Estimates, from a fitted model

compound | ML-estimated fundamental band gap [eV]
TaAgPdS4: 1.18
AlTlTe2: 1.27
Cd0.3Ca0.7O: 4.14
BaCeS3: 2.16
BiV4Se8: 0.18
Cd3PSe4Br: 2.34
PrHSeO5: 4.75
AsS1.764Se0.196: 2.10